To the reader: each result here is what a machine-learned model estimates the named functional would give, not a calculation or measurement. Some random noise has been added.

In the ML-estimated r2SCAN+rVV10 description of an overlayer of NiAl(110) on rhombohedral oxyfluoride-type YOF(0001) with O impurities at 1.2e15 cm⁻² at the buried interface (remark: this method failed a lab check: a work of adhesion's change between two substrates), the relaxed work of adhesion is 0.46 J/m2.
Based on ML-estimated r2SCAN+rVV10, the relaxed work of separation (cost per unit area of detaching the film, with the impurity on the more favourable face) for Pd(001)/CdF2(111) (fluorite structure) with 1.3e15 S atoms per square centimetre between film and substrate (remark: this method failed a lab check: a work of adhesion's change between two substrates) is estimated at 0.56 J/m².
For the Pt(111)/baddeleyite-type ZrO2(001) junction incorporating 1/2 ML of Zr (remark: this method failed a lab check: a work of adhesion's change between two substrates), the relaxed adhesion energy (work per area to split the interface, minimized over which surface keeps the impurity) expected from ML-estimated r2SCAN+rVV10 is 2.6 J/m².
What does ML-estimated r2SCAN give for the relaxed separation energy per unit area of the Ir(111)/rutile-type TiO2(101) boundary decorated with 13.0 atoms/nm² of H (remark: not checked against measurements)? about 0.09 J/m².
The predicted work of adhesion (energy per area to part the interface into relaxed surfaces, leaving the impurity where the energy is lower) for wurtzite-type GaN(10-10) coated with Ta(110), with H at an areal density of 5.3 nm^-2 at the boundary (remark: this method failed its lab check), using ML-estimated r2SCAN+rVV10, is 2.8 J/m².
ML-estimated r2SCAN+rVV10 predicts the separation energy per unit area (after relaxation, impurity kept on the side that minimizes the energy) for RuAl(110)/SrHfO3(001) (orthorhombic perovskite structure) with 7.4 S atoms per square nanometre between film and substrate (remark: this method failed a lab check: a work of adhesion's change between two substrates) to be 0.62 J/m2.
The table lists the ML-estimated r2SCAN+rVV10 relaxed interfacial work of separation for the In(101)-on-SrO(001) (rock salt structure) interface carrying a sheet density of 1.3e15 H atoms per cm² (remark: this method failed a lab check: a work of adhesion's change between two substrates) as 0.4 J/m2.
Checked the ML-estimated r2SCAN+rVV10 relaxed separation work for Au(001) in contact with scheelite-type HfGeO4(001) across an interface containing H at 3/4 monolayer coverage (remark: this method failed a lab check: a work of adhesion's change between two substrates) and got about 0.56 J/m2.
Density functional theory with ML-estimated r2SCAN+rVV10 puts the relaxed work of separation for the Os(0001)/β-gallia-type Ga2O3(100) boundary decorated with Cl at a coverage of 0.12 ML (remark: this method failed a lab check: a work of adhesion's change between two substrates) at 0.53 J/m².
The ML-estimated r2SCAN+rVV10 prediction for the relaxed work of separation (cost per unit area of detaching the film, with the impurity on the more favourable face) of a layer of Pd(111) on a substrate of polar orthorhombic hafnia-type ZrO2(110) with H at a coverage of 0.91 ML sandwiched between them (remark: this method failed a lab check: a work of adhesion's change between two substrates) is 1.23 J/m2.
According to ML-estimated r2SCAN, the work of separation (relaxed, with the impurity staying on whichever surface gives the lower energy) for the W(110)-on-NbN(110) (rock salt structure) interface carrying O at an areal density of 9.7 nm^-2 (remark: not checked against measurements) equals 0.97 J/m2.
Within the ML-estimated r2SCAN approximation, the relaxed film-substrate work of separation for an interface holding 1.1e15 atoms/cm² of N between Re(0001) and Hf-ended orthorhombic perovskite-type SrHfO3(010) (remark: not checked against measurements) takes the value 0.6 J/m2.
The ML-estimated r2SCAN data give the film-substrate work of separation (including relaxation, with the impurity remaining on the surface where it is more stable) for an overlayer of Sb(0001) on Sr-ended SrMoO3(001) (cubic perovskite structure) with an amount of P equivalent to 2.43 ML at the buried interface (remark: not checked against measurements) as 0.04 J/m².
Using ML-estimated r2SCAN+rVV10, we find that the relaxed separation work (lower of the values for leaving the impurity on the film or on the substrate) for the Ag(111)/LaAlO3(10-14) (rhombohedral perovskite structure) stack with 4.9e14 Cr atoms per square centimetre between the layers (remark: this method failed a lab check: a work of adhesion's change between two substrates) is 1.1 J/m².
Our ML-estimated r2SCAN+rVV10 estimate of the interfacial work of separation for Ta3N5(110) (pseudobrookite structure) covered first with 7.1 atoms of C per square nanometre and then with Cu(001) (remark: this method failed its lab check) is about 1.1 J/m2.
[ML-estimated r2SCAN+rVV10] The work of separation (relaxed, with the impurity staying on whichever surface gives the lower energy) for the La(111)-on-rock salt-type TiN(001) interface carrying 8.4e14 atoms/cm² of N (remark: this method has passed no lab check, and failed one on pairs that react) is about 0.99 J/m2.
The entry for an interface holding Al at 0.15 monolayer coverage between TiN(001) and Mo-ended Mo2B(001) (CuAl2 structure) (remark: not checked against measurements) records the ML-estimated r2SCAN relaxed work of separation (cost per unit area of detaching the film, with the impurity on the more favourable face) as 1.1 J/m².
Method: ML-estimated r2SCAN+rVV10; property: relaxed interfacial work of separation; structure: the Cu(111)-on-Ti-ended Mn5Si3-type Ti5Si3(10-11) interface carrying B at 4.9 atoms per nm² (remark: this method has passed no lab check, and failed one on pairs that react); value: about 3.40 J/m2.
